Machine-learning estimates for materials that may not exist (not first-principles results).

Within ML-DFT-r2SCAN, a neutral vacant Zn site (Va_Zn) in Zr3ZnC2 in P6_3/mmc, hexagonal (Zn-rich) is found to have a defect formation enthalpy ΔHf of 1.64 eV.
A neutral Si vacancy in La4Al2Si3Pd6 in P4/mmm (Si-rich) was studied in ML-DFT-r2SCAN, where its defect formation enthalpy ΔHf equals 1.98 eV.
A neutral vacant W site (Va_W) in V3W3B4 in P2/m, monoclinic (W-rich) was studied in ML-DFT-r2SCAN, where its defect formation enthalpy ΔHf equals 2.77 eV.
A neutral O vacancy in TmTiO3 in P63cm (O-rich) was studied in ML-DFT-r2SCAN, where its defect formation enthalpy ΔHf equals 6.43 eV.
Within ML-r2SCAN+U, a neutral Hf vacancy in MnNiHf2O6 in P1 (Hf-rich) is found to have a defect formation enthalpy ΔHf of 10.15 eV.
Within ML-DFT-r2SCAN, a neutral vacant N site (Va_N) in BN in R-3m, rhombohedral (N-rich) is found to have a defect formation enthalpy ΔHf of 7.90 eV.
A neutral O vacancy in BiGaWO6 in P31c (O-rich) was studied in ML-r2SCAN+U, where its defect formation enthalpy ΔHf equals 4.33 eV.
A neutral vacant Se site (Va_Se) in Cd6SnSe8 in F-43m, cubic (Se-rich) was studied in ML-r2SCAN+rVV10, where its defect formation enthalpy ΔHf equals 1.77 eV.